Estimated by a model fitted to DFT

ML-estimated r²SCAN+rVV10 predicts that hexagonal LaCu2(0001) on a hexagonal LaZn5(0001) substrate has a work of separation of 2.82 J m-2. ML-estimated r²SCAN+rVV10 gives CuZn(110) on MoSi-ended Mo3Si(001) (A15 structure) (remark: this method has passed no lab check, and failed one on pairs that react) a work of separation of 3.18 J m-2. ML-estimated r²SCAN+rVV10 gives tetragonal KN3(001) on a pyrite-type PtAs2(100) substrate a work of separation of 0.62 J m-2. ML-estimated r²SCAN+rVV10 gives body-centered cubic K(100) on a cubic BeS(100) substrate (remark: this method failed a lab check: work of separation) a work of separation of 0.94 J m-2. ML-estimated r²SCAN+rVV10 gives trigonal PtSe2(0001) on a cubic SiC2N4(111) substrate (remark: this method failed a lab check: work of separation) a work of separation of 0.34 J m-2. ML-estimated r²SCAN+rVV10 gives hexagonal Cr2AlC(10-10) on a cubic BaNbO3(110) substrate a work of separation of 1.53 J m-2. ML-estimated r²SCAN+rVV10 predicts that cubic CdS(110) on a cubic CuI(100) substrate has a work of separation of 0.39 J m-2. ML-estimated r²SCAN+rVV10 predicts that tetragonal SnO(001) on an orthorhombic InPO4(011) substrate has a work of separation of 0.62 J m-2. ML-estimated r²SCAN+rVV10 predicts that P-3m1 Mg3Sb2(10-11) on Pnma GeSe(100) has a work of separation of 0.47 J m-2. ML-estimated r²SCAN+rVV10 predicts that Pm-3m Ti3AlN(110) on P63/mmc Hf2S(0001) has a work of separation of 4.03 J m-2. ML-estimated r²SCAN+rVV10 predicts that tetragonal Rb2CaH4(001) on a hexagonal CdS(11-20) substrate has a work of separation of 0.46 J m-2. ML-estimated r²SCAN+rVV10 predicts that D8m W5Si3(101) on a cubic TaIr3(111) substrate has a work of separation of 5.2 J m-2.